Machine-learning estimates for possibly hypothetical materials (not first-principles results)

* Bi24V2O41 (P222, no. 16), Si_V center: an ML model of the study of a defect (r²SCAN, against HSE06's band edges, with one trapped carrier's self-interaction removed) (remark: further charges may be stable) defect's formation energy in mid-gap, under the growth that favours it 0.22 eV
* WB2 on InAlAs2(001): ML-r²SCAN with HSE06 band edges (remark: this method failed a lab check) electron barrier 0.47 eV
* crystalline BaAlN2 on amorphous HfO2: ML-r²SCAN (remark: a learned potential made the glass; this method failed a lab check) effective work function 3.61 eV
* ZnCoTi2O6 (Pm, no. 6): ML-r²SCAN+U hole mass 10.3 m_e
* tetragonal Ba2ZrO4(001) on an orthorhombic GeSe(100) substrate: ML-r²SCAN+rVV10 with HSE06 band edges valence offset (film less substrate) -2.00 eV
* Al6As4O15 (P-1, no. 2): ML-r²SCAN (remark: without LO-TO splitting) top optical phonon 949 cm⁻¹
* melt-quenched amorphous Ge13Si31Se56 (at.%): ML-r²SCAN+D3 (remark: a learned potential made the glass) predicted gap without tail states 1.96 eV
* melt-quenched amorphous As23S77 (at.%): an ML model of a learned potential density 2.53 g/cm³
* Re7Pd9 (I4/mmm, no. 139), (111)-oriented surface: ML-r²SCAN work function 4.84 eV
* V12CN3 (C2/m, no. 12), Vac_N^× center, N-rich conditions: ML-r²SCAN defect formation energy 3.83 eV
* Mg5Ga10Si2Sn3N20 (Pmc21, no. 26), (100)-oriented surface: ML-PBEsol surface energy 1.75 J/m²
* B14O (C2/c), O vacancy: ML-HSE06 (remark: further charges may be stable) transition level above valence band (0/-1) 2.32 eV
* KAl(CO3)2 (R-3), (10-14) surface: ML-r²SCAN surface energy 0.40 J/m²
* W2AlB2 (P4/mbm), (001) surface: ML-r²SCAN work function 4.06 eV
* Cs12PdOs3F28 (Immm): ML-HSE06 predicted band gap 1.88 eV
* CsInSb2As2 (C2, no. 5): ML-HSE06 predicted band gap 1.36 eV